Properties predicted by machine learning for real and hypothetical materials.

When iron vacancy diffusion in InFeY3S7 (space group No. 173) (ion charge: 2, path: the easiest) is calculated with ML-r2SCAN on a learned potential's paths, the migration energy ΔEm is 0.81 eV.
When titanium vacancy diffusion in Li2TiO3 (lithium metatitanate) (space group No. 44) (ion charge: 2, path: the easiest) is calculated with ML-HSE06 on a learned potential's paths, the migration energy ΔEm is 1.86 eV.
We ran ML-r2SCAN+U+rVV10 on a learned potential's paths on oxygen vacancy diffusion in AlO2 (space group No. 164) (ion charge: -2, path: the easiest) and found that its migration energy ΔEm is 1.19 eV.
We ran ML-r2SCAN+rVV10 on a learned potential's paths on Cu migration by the interstitial mechanism in YSmCuTe3 (space group Cmcm) (charge: 1, path: the easiest) and found that its migration energy ΔEm is 0.61 eV.